A fitted model's guesses for known or invented materials:

When Mg4Ni4O9 (Immm) is calculated with ML-r2SCAN+U, the C$_{13}$ is 112 GPa. When AuIn4N3 (P6_3/mmc, #194) is calculated with ML-r2SCAN, the bulk-to-shear modulus ratio is 2.78. We ran ML-r2SCAN on GaRu$_3$ (Pmma, no. 51) and found that its cohesive energy of the solid is 5.54 eV/atom. We ran ML-r2SCAN on Ni$_{12}$Zn$_5$ScZr$_5$Ba$_9$ (P4mm, no. 99) and found that its V/N is 24.9 Å³ per atom. We ran ML-r2SCAN on Pd$_2$SnZn$_3$PmCa (Imm2, no. 44) and found that its reflectivity (450 nm) is 50.9 %. When Al2VFeSn2O11 (Cm) is calculated with ML-r2SCAN+U, the predicted bandgap volume deformation potential α$_V$ is -0.61 eV. We ran ML-r2SCAN on ZnAlBa$_5$Ge$_7$ (C2/c, no. 15) and found that its ε$_2$ at 633 nm is 13.9. We ran ML-r2SCAN on Pd$_{17}$Ni$_2$Fe$_3$LaCa (Cmmm, no. 65) and found that its volume-normalised absorption cross-section of a small spherical particle in water over 700–1350 nm is 4.05 μm²/μm³. We ran ML-r2SCAN+rVV10 on the (10-10) surface of CsKLi2Ti2S6 (P63mc) (from the bulk band edges) and found that its conduction band minimum below the vacuum level is 3.57 eV. When NbFe2AlB4 (Pmmm) is calculated with ML-r2SCAN, the resistivity × MFP, worst axis is 57 ×10⁻¹⁶ Ω m². When AlCa$_6$Sb$_2$ (P-62m, no. 189) is calculated with ML-r2SCAN+rVV10, the Poisson's ratio σ is 0.244. We ran ML-r2SCAN on AuHf$_9$Sc$_2$ (P-3m1, no. 164) and found that its imaginary part of the dielectric constant due to interband transitions at 2 eV is 21.0. We ran ML-r2SCAN on WIrSn$_3$Hf (C2/m, no. 12) and found that its largest magnetic moment from the spin density integrated over an atomic sphere is 0.38 μB. When LiVO$_5$Ti (C2/c, no. 15) is calculated with ML-r2SCAN, the IR intensity summed over all modes is 15300 km/mol. When Sr$_{10}$Si$_6$Ag$_5$F$_2$ (I-42m, no. 121) is calculated with ML-r2SCAN, the C$_{12}$ is 27 GPa. We ran ML-r2SCAN on Ni$_2$Mo$_2$Ge$_3$ (C2/m, no. 12) and found that its C$_{13}$ is 129 GPa. We ran ML-r2SCAN on Pt$_6$Sr$_2$SbB (R-3m, no. 166) and found that its ε$_2$ at 633 nm is 18.5. We ran ML-r2SCAN+rVV10 with HSE06 band edges on a RuSb$_2$(110) (Pnnm)/Sr$_3$SiO$_5$(101) (P4/ncc) junction and found that its conduction band offset ΔE$_c$ (positive if lower in the substrate) is -2.96 eV. We ran ML-r2SCAN+rVV10 on Ge2GaSe3 (P21/m) (at 300 K) and found that its constant-volume heat capacity is 1.62 MJ/(m³ K). When Sc2RhPdCu2Al2 (P-4m2) is calculated with ML-r2SCAN, the hydrostatic bulk modulus is 135 GPa. When YFe2Ir2 (I4/mmm) is calculated with ML-r2SCAN, the resistivity × MFP, worst axis is 21.3 ×10⁻¹⁶ Ω m². We ran ML-r2SCAN+rVV10 on Pb$_3$RuSn$_3$Cl$_{15}$ (C222, no. 21) (temp. 300 K) and found that its heat-capacity-weighted anharmonic linewidth-to-frequency ratio in percent is 7.41. We ran ML-r2SCAN+SOC on NaLiTbGa4H17 (Cmcm) and found that its linear spin-splitting coefficient of the conduction band is 0.0000 eV Å. We ran ML-r2SCAN on Zr12GaZn3 (C2/c) and found that its imaginary part of the dielectric constant due to interband transitions at 0.75 eV is 68.